* melt-quenched amorphous La38.9In2.5O51.6N7: ML-r2SCAN (remark: a learned potential made the glass) static dielectric constant 26.9
* NbP (001)/BAs (111)A stack, lattice match 3: ML-r2SCAN+rVV10 (remark: this method failed a lab check) work of separation 3.54 J/m²
* RuNbTi4 [C2/m]: ML-r2SCAN predicted band gap 0.00 eV
* TiN (100)/single-layer ZrS3 junction: ML-r2SCAN+rVV10 with HSE06 band edges (remark: this method failed a lab check) electron barrier 0.15 eV
* BeTe [P6_3mc], Mg replacing Be (MgBe), growth conditions giving the lowest defect formation energy: ML-r2SCAN with HSE06 band edges (remark: further charges may be stable) formation energy with Fermi level in mid gap 0.54 eV
* Mn7La3Ge4 [C2]: ML-r2SCAN plasma frequency 1.15 eV
* C8H8BiCl3N4 [P-1]: ML-r2SCAN and r2SCAN+rVV10 electronic permittivity 3.29
* Sr (001)/Zr-ended orthorhombic perovskite-structured SrZrO3 (101): ML-r2SCAN+rVV10 (remark: this method failed a lab check) work of separation 1.28 J/m²
* melt-quenched amorphous Nb11.1Hf9.8Ge7.9Sr3.9O67.2: ML-r2SCAN with HSE06's shift (remark: a learned potential made the glass; this method failed a lab check) predicted Tauc gap 4.54 eV
* FeLaSe3 [R32]: ML-G0W0 with spin-orbit coupling predicted band gap 0.81 eV
* CuSi3 [I4/mmm], Si and Cu on each other's sites, charge: 0: ML-r2SCAN energy to exchange two nearby atoms 1.19 eV
* Bi2Al4O9 (100)/CuInSe2 (110) stack, lattice match 2: ML-r2SCAN+rVV10 (remark: this method failed a lab check) work of separation 0.59 J/m²
* CoO [C2/c], (11-1) surface: ML-r2SCAN surface energy 0.98 J/m²
* MoH6W2O6F12 [Pna2_1], temperature: 300: ML-r2SCAN mean lattice thermal conductivity with one isotope of each element at 300 K by the Boltzmann equation in r2SCAN 0.63 W/(m K)
* AgPd2La2 [Immm]: ML-r2SCAN resistivity at 300 K 53 μΩ cm
* melt-quenched amorphous Zr27.9Ta3Hf2O67.2: ML-r2SCAN+rVV10 (remark: a learned potential made the glass) Young's modulus 137 GPa